Estimates from a network trained on simulations for known or invented materials (not calculations)

O5 Sc2 Ti1 [#64] was studied in ML-r²SCAN, where its speed of sound (transverse waves) equals 4.4 km/s.
Ba2GaRuO6 [P21/c] was studied in ML-r2SCAN and HSE06, where its lattice contribution to the permittivity ε$_{latt}$ equals 21.
Within ML-r²SCAN, Fe3RhPd [Cmcm] is found to have a resistivity × MFP, worst axis of 14 ×10⁻¹⁶ Ω m².
Within ML-r²SCAN, Ba1 Nb2 O7 Tl2 [#162] is found to have a largest frequency gap in the phonon band structure of 82 cm-1.
H12 Mo1 N14 O4 [#9] was studied in ML-r2SCAN+rVV10, where its electron DOS effective mass equals 13 m₀.
NaZr2AsTe2 [R-3m] was studied in ML-r2SCAN+rVV10, where its elastic modulus equals 88 GPa.
Within ML-r²SCAN, Cr1 Ni14 Zn1 [#123] is found to have a reflectance at a wavelength of 633 nm of 70 %.
Within ML-r2SCAN+rVV10, Pt(001) on TaB(111) (CrB structure) (remark: this method failed a lab check) is found to have a contact angle θ of 4 °.
Within ML-r²SCAN, Ga1 Mg1 Pt3 Sr2 Te1 [#15] is found to have a real dielectric function ε$_{1}$(633 nm) of 0.
A sulfur-site vacancy in Ag2 S4 Ti1 Zn1 [#31] (in the growth environment that most promotes this defect) was studied in ML-r2SCAN with HSE06 band edges (remark: further charges may be stable), where its defect formation energy at the valence band maximum (q = +1) equals 1.7 eV.
Ag2 Bi1 O6 Te1 [#148] was studied in ML-r²SCAN, where its E$_{form}$ (SOC) equals -0.7 eV per atom.
Al1 Si1 Ti1 [#62] was studied in ML-r²SCAN, where its negative ratio of transverse to axial strain equals 0.23.
orthorhombic SmCoO$_{3}$ was studied in ML-r2SCAN+U, where its mean phonon frequency equals 366 cm-1.
Within ML-r2SCAN+rVV10 and r2SCAN, Pb3 Po4 S18 Te2 [#9] is found to have a largest ω$_{LO}$ among the polar modes of 408 cm-1.
Al1 Au2 La1 Si1 [#129] was studied in ML-r²SCAN, where its ε″(633 nm) equals 16.
Within ML-r2SCAN+rVV10 with HSE06 band edges, a P4$_{2}$/mnm MgF$_{2}$ (110)/P2$_{1}$/m Bi$_{2}$In$_{4}$S$_{9}$ (001) junction is found to have a conduction-band offset (MgF$_{2}$ minus Bi$_{2}$In$_{4}$S$_{9}$) of 2.7 eV.
Within ML-r²SCAN, C2 Sc1 [#139] is found to have a phonon free energy at 600 K of -4 meV/atom.
Within ML-r²SCAN, Hf1 N4 Ta2 V3 [#136] is found to have a resistivity × MFP, worst axis of 31 ×10⁻¹⁶ Ω m².
N8 Sr3 Th3 W1 [#166] was studied in ML-r2SCAN shifted to the HSE06 gap, where its refractive index along the c axis at 589 nm equals 2.6.
LaCrMoO6 [P-31c] was studied in ML-r2SCAN+U, where its phonon free energy at 298 K equals 39 meV/atom.
Within ML-r²SCAN, an Al1 Ru4 Zr3(10$\bar{1}$1) slab [#166] is found to have an average surface stress (f$_{xx}$ + f$_{yy}$)/2 (positive in tension) of 2.2 N/m.
Within ML-r²SCAN, H1 Tl2 U6 [#123] is found to have a cohesion energy of 4.4 eV per atom.
C3H6N2O [Cc] was studied in ML-r2SCAN+rVV10 shifted to the HSE06 gap, where its birefringence at 589 nm equals 0.17.
the Pm$\bar{3}$m RuAl (100)/F$\bar{4}$3m ZnSe (100) interface was studied in ML-r2SCAN+rVV10, where its interface dipole potential equals -1.0 eV.